Estimated by a model fitted to DFT

Pm-3n Nb3Te(111) covered by P63/mmc cobalt(0001) by estimated r²SCAN+rVV10 => ideal work of separation (W_sep) 3.6 J m-2
gold(001)/yttrium orthovanadate (110) interface by estimated r²SCAN+rVV10 (remark: this method failed a lab check: a work of adhesion's change between two substrates) => separation work 0.6 J m-2
P-3m1 zirconium ditelluride (0001) covered by Fm-3m gold(111) by estimated r²SCAN+rVV10 => ideal work of separation (W_sep) 0.8 J m-2
P-3m1 calcium magnesium nitride (0001) covered by P63/mmc dysprosium(0001) by estimated r²SCAN+rVV10 (remark: this method failed a lab check: work of separation) => ideal work of separation (W_sep) 1.7 J m-2
osmium(0001)/Al2SiO5(101) interface by estimated r²SCAN+rVV10 (remark: this method failed a lab check: a work of adhesion's change between two substrates) => separation work 1.1 J m-2
P63/mmc Ti2GaN(0001) covered by Fm-3m dysprosium dihydride (111) by estimated r²SCAN+rVV10 => ideal work of separation (W_sep) 2.5 J m-2
I4/mcm pentavanadium trisilicide (110) covered by P21/c molybdenum dioxide (010) by estimated r²SCAN+rVV10 => ideal work of separation (W_sep) 3.7 J m-2
Pm-3m ruthenium aluminide (111) covered by P63/mmc thulium(0001) by estimated r²SCAN+rVV10 => ideal work of separation (W_sep) 4.6 J m-2
P-421m barium tritelluride (100) covered by P4/mbm Ta3B2(111) by estimated r²SCAN+rVV10 (remark: this method failed a lab check: work of separation) => ideal work of separation (W_sep) 2.6 J m-2
ruthenium aluminide (110)/scandium nitride (001) interface by estimated r²SCAN+rVV10 (remark: this method failed its lab check) => separation work 1.8 J m-2
P42/mnm iridium oxide (100) covered by P4/mmm PdHg(101) by estimated r²SCAN+rVV10 => ideal work of separation (W_sep) 1.4 J m-2
Fm-3m thorium mononitride (111) covered by Pnma titanium monosilicide (110) by estimated r²SCAN+rVV10 => ideal work of separation (W_sep) 2.5 J m-2